Machine-learning estimates, not calculations

Q: What does estimated r²SCAN give for diffusion of interstitial Ca in 3C-SiC (2+ charge state)?
A: The migration barrier is 2.27 eV.

Q: What does surrogate r²SCAN give for diffusion of interstitial Ru in bixbyite In2O3 (3+ charge state)?
A: The migration barrier is 1.74 eV.

Q: What does ML-r²SCAN give for diffusion of interstitial Be in tetragonal SnO (2+ charge state)?
A: The migration barrier is 0.76 eV.

Task: estimate the estimated HSE result for diffusion of interstitial Ta in rhombohedral AlLaO3 (2+ charge state).
Answer: migration barrier 1.87 eV

Q: What does ML-estimated r²SCAN give for diffusion of interstitial W in wurtzite GaN (4+ charge state)?
A: The migration barrier is 1.47 eV.

Q: What does surrogate HSE give for diffusion of interstitial Pt in hexagonal La2O3 (1+ charge state)?
A: The migration barrier is 1.11 eV.

Q: What does surrogate r²SCAN give for vanadium migration by the vacancy mechanism in Cu in Fm-3m (fcc, on Cu's site, paired with a vacancy of Cu)?
A: The migration barrier is 0.8 eV.

Q: What does estimated r²SCAN give for diffusion of the Se_{F}-V_{F} complex in orthorhombic YF3 (neutral charge state)?
A: The migration barrier is 1.44 eV.

Q: What does surrogate r²SCAN give for W migration by the interstitial mechanism in SrTiO3 in I4/mcm (tetragonal, charge +4)?
A: The migration barrier is 2.77 eV.

Task: estimate the ML-predicted r²SCAN result for Zn migration by the vacancy mechanism in Ga2O3 in C2/m (β-phase, on Ga's site, paired with a vacancy of Ga, charge -3).
Answer: migration barrier 2.17 eV

Task: estimate the ML-predicted r²SCAN result for P migration by the interstitial mechanism in TiO2 in I41/amd (anatase, charge +3).
Answer: migration barrier 1.73 eV

Q: What does ML-predicted r²SCAN give for diffusion of interstitial Cr in ordered zinc-blende In0.5Ga0.5As (3+ charge state)?
A: The migration barrier is 1.09 eV.

Task: estimate the ML-predicted r²SCAN result for diffusion of interstitial Zn in tetragonal ZrO2 (neutral charge state).
Answer: migration barrier 1.37 eV

Q: What does ML-predicted r²SCAN give for P migration by the interstitial mechanism in Y2O3 in Ia-3 (bixbyite, charge -1)?
A: The migration barrier is 1.39 eV.

Q: What does ML-r²SCAN give for Cl migration by the vacancy mechanism in ZrSiO4 in I41/amd (zircon-type, on O's site, paired with a vacancy of O, charge +3)?
A: The migration barrier is 2.69 eV.

Task: estimate the estimated r²SCAN result for diffusion of the Zr_{Si}-V_{Si} complex in diamond-cubic Si (1- charge state).
Answer: migration barrier 2.28 eV

Q: What does surrogate r²SCAN give for Ag migration by the interstitial mechanism in HfSiO4 in I41/amd (zircon-type, charge +2)?
A: The migration barrier is 0.28 eV.

Task: estimate the ML-r²SCAN result for diffusion of the Nb_{Zn}-V_{Zn} complex in wurtzite ZnO (2- charge state).
Answer: migration barrier 1.3 eV

Task: estimate the surrogate HSE result for diffusion of interstitial Ar in cuprite Cu2O (neutral charge state).
Answer: migration barrier 0.32 eV

Q: What does ML-HSE give for Re migration by the interstitial mechanism in Si3N4 in P63/m (β-phase, charge +2)?
A: The migration barrier is 0.98 eV.

Task: estimate the ML-estimated r²SCAN result for diffusion of interstitial Sb in θ-Al2O3 (3+ charge state).
Answer: migration barrier 1.41 eV

Task: estimate the surrogate r²SCAN result for diffusion of interstitial vanadium in zinc-blende BAs (1+ charge state).
Answer: migration barrier 2.35 eV

Q: What does surrogate HSE give for diffusion of interstitial Cr in monoclinic HfO2 (2+ charge state)?
A: The migration barrier is 3 eV.

Task: estimate the surrogate r²SCAN result for diffusion of interstitial O in ordered zinc-blende Si0.5Ge0.5 (2- charge state).
Answer: migration barrier 1.85 eV

Q: What does surrogate r²SCAN give for diffusion of interstitial Pd in bixbyite Sc2O3 (neutral charge state)?
A: The migration barrier is 0.91 eV.

Q: What does estimated r²SCAN give for diffusion of the C_{As}-V_{As} complex in zinc-blende GaAs (neutral charge state)?
A: The migration barrier is 2.54 eV.

Task: estimate the estimated r²SCAN result for diffusion of the Ge_{Sn}-V_{Sn} complex in rutile SnO2 (4- charge state).
Answer: migration barrier 2.58 eV

Q: What does estimated r²SCAN give for diffusion of the Hf_{Nb}-V_{Nb} complex in bcc Nb?
A: The migration barrier is 1.03 eV.

Task: estimate the ML-r²SCAN result for diffusion of interstitial Mn in ordered ferroelectric Hf0.5Zr0.5O2 (1+ charge state).
Answer: migration barrier 2.05 eV

Task: estimate the ML-r²SCAN result for diffusion of the Br_{Ta}-V_{Ta} complex in WC-type TaN.
Answer: migration barrier 3.59 eV

Task: estimate the surrogate r²SCAN result for diffusion of interstitial Ta in zinc-blende CdTe (1+ charge state).
Answer: migration barrier 1.06 eV